A fitted model's guesses for possibly hypothetical materials (not first-principles results).

| formula | symmetry | system | theory | work function [eV] |
|---|---|---|---|---|
| Hf2N2Po | P63/mmc | (10-10) surface | ML-r2SCAN | 3.88 |
| Al2B5 | R-3m | (0001) surface | ML-r2SCAN | 4.68 |
| Sr2IrAg | P2_1/m, No. 11 | (001) facet | ML-PBEsol | 2.33 |
| CaYAg | Pnma, No. 62 | (010) facet | ML-r2SCAN | 3.03 |
| MgSn3 | Pm-3m, No. 221 | (111) facet | ML-LDA | 4.18 |
| ZrAg3 | Pm-3m, No. 221 | (111) facet | ML-r²SCAN+rVV10 | 4.27 |
| Sr3La3Si4 | Amm2, No. 38 | (101) facet | ML-PBEsol | 2.70 |
| Nb17Ge2Sb6 | P6_222, No. 180 | (10-12) facet | ML-r2SCAN | 3.90 |